Neural-network predictions for possibly hypothetical materials

Formula & Space group & Case & Method & Remark & Result \\
\hline
orthorhombic YAl & Pnma & (101) face & ML-RPBE & - & adsorption energy of C by RPBE 1.5 eV \\
a-Si$_{0.76}$Y$_{0.24}$O$_x$N$_y$ (N/(N+O) = 0.09) & - & - & an ML model of a learned potential & - & density 3.0 g/cm³ \\
SrRuTc2 & Fm-3m & (311) surface & ML-r2SCAN & - & work function 2.7 eV \\
LaPt$_2$(111) (Fd$\bar{3}$m) contact on In$_4$Sn$_3$O$_{12}$(100) (P$\bar{1}$) & - & - & ML-r2SCAN+rVV10 with HSE06 band edges & this method failed a lab check & electron barrier -0.7 eV \\
Fe2SiS4 & Pnma & - & ML-HSE06 & - & electronic permittivity 6.3 \\
Ca(001) on TiO2-ended SrTiO3(001) (cubic perovskite structure) & - & - & ML-r2SCAN+rVV10 & this method failed a lab check & work of separation 2.3 J/m² \\
monoclinic Ba$_2$RaTe$_2$SeO$_{12}$ & P2$_1$ & - & ML-r2SCAN & - & electronic permittivity by r2SCAN 3.2 \\
tetragonal AgZnAsO$_4$ & I4mm & - & ML-r2SCAN & - & hole mass 2.7 m_e \\
Pb3GeO4 & Pm & - & ML-r2SCAN & - & static permittivity 20 \\
Ru(0001)–TiSi-terminated Ti$_5$Si$_3$(10$\bar{1}$1) interface & - & - & ML-r2SCAN+rVV10 & this method failed a lab check & work of separation 4.6 J/m² \\
BaTi23FePt2Au2 & F-43m & - & ML-r2SCAN & - & plasma frequency 1.6 eV \\
a-Ti$_{0.57}$Si$_{0.23}$Al$_{0.2}$O$_{1.9}$ & - & - & ML-r2SCAN+rVV10 & a learned potential made the glass & formation energy -3.2 eV/atom \\